A fitted model's guesses for materials that may not exist (not first-principles results):

With ML-DFT (r2SCAN), we obtain for La4Os12Ir3As49 (R-3) a hole mass of 0.73 m_e.
Calculations on CaNi2CdF8 (I-4m2) with ML-DFT (r2SCAN) yield a hole mass of 12.7 m_e.